Surrogate-model predictions

pyrochlore-type La<sub>2</sub>Zr<sub>2</sub>O<sub>7</sub>(110)/monoclinic Cu<sub>2</sub>SiSe<sub>3</sub>(010) stack by surrogate r2SCAN+rVV10 -> ideal work of separation (W<sub>sep</sub>) 0.86 J/m^2
cubic BaSnO<sub>3</sub>(110)/orthorhombic InS(100) stack by surrogate r2SCAN+rVV10 -> ideal work of separation (W<sub>sep</sub>) 0.64 J/m^2
hexagonal HfB<sub>2</sub>(10-11)/cubic HgF<sub>2</sub>(110) stack by surrogate r2SCAN+rVV10 (remark: this method failed a lab check: work of separation) -> ideal work of separation (W<sub>sep</sub>) 3.46 J/m^2
cubic BAs(100)/B1 CdO(100) stack by surrogate r2SCAN+rVV10 -> ideal work of separation (W<sub>sep</sub>) 2.64 J/m^2
hexagonal TiSe(10-10)/tetragonal InGaP<sub>2</sub>(112) [zincblende (110)] stack by surrogate r2SCAN+rVV10 (remark: this method failed a lab check: work of separation) -> ideal work of separation (W<sub>sep</sub>) 0.54 J/m^2
tetragonal Co<sub>2</sub>B(101)/orthorhombic Ca<sub>2</sub>Sn(100) stack by surrogate r2SCAN+rVV10 (remark: this method failed a lab check: work of separation) -> ideal work of separation (W<sub>sep</sub>) 1.91 J/m^2
pyrite-type PdSb<sub>2</sub>(111)/rhombohedral Ti<sub>2</sub>O<sub>3</sub>(0001) stack by surrogate r2SCAN+rVV10 -> ideal work of separation (W<sub>sep</sub>) 1.73 J/m^2
trigonal ZrTe<sub>2</sub>(0001)/β-BaCu<sub>4</sub>S<sub>3</sub>(010) stack by surrogate r2SCAN+rVV10 (remark: this method failed a lab check: work of separation) -> ideal work of separation (W<sub>sep</sub>) 0.48 J/m^2